At the ML-r²SCAN level, the calcium–yttrium anti-site defect pair in CaYRhPd (space group #216) (charge: 0) shows an E_f (close antisite pair) of -0.1 eV.
According to ML-r2SCAN+rVV10, non-crystalline HfAlZrOxNy (Hf:Al:Zr = 48:34:18, O:N = 74:26) (remark: a learned potential made the glass) has a density of 7.2 g/cm³.
According to ML-r²SCAN, the lutetium–lanthanum anti-site defect pair in La6LuO12 (space group #148) (charge: 0) has an E_f (close antisite pair) of 0.3 eV.
At the ML-r2SCAN+rVV10 level, hexagonal Ti2InN(0001) on rhombohedral SbI3(01-12) (remark: this method failed a lab check) shows an ideal work of separation of 2.5 J m⁻².